Neural-network predictions for materials that may not exist (not first-principles results).

We ran ML-r2SCAN meta-GGA on Y3Si3Ni6Ag5 (P63/mmc) and found that its R(550 nm) is 54 %.
When KNa2 (Fd-3m) is calculated with ML-r2SCAN+rVV10, the R(550 nm) is 91 %.
When Ta₂Sc₂Te₃As₂ (No. 111) is calculated with ML-r2SCAN meta-GGA, the R(550 nm) is 39 %.
We ran ML-r2SCAN meta-GGA on LaYNi4 (F-43m) and found that its R(550 nm) is 58 %.